Estimates, from a fitted model

ML-estimated Debye temperature θ_D [K]
Sr2CuTe0.48W0.52O6, 392
Ni3Li2B, 392
Eu4.4Sr0.6Sn2As6 (Pbam), 215
MoMn2Ti, 474
CdFe2TbC, 340
BaMnCrP2, 335
Ni3Bi4La3, 202
Mo5P0.91B2.09, 498
Tl2BIr2, 184
CoGe0.2In0.8, 310
Si2Ir, 307
Ir2TiB2, 335
Os2Cu, 385
ZrP1.8S0.2, 490
LaNi2Ge0.81P1.19 (I4/mmm), 379
PbTaO2, 221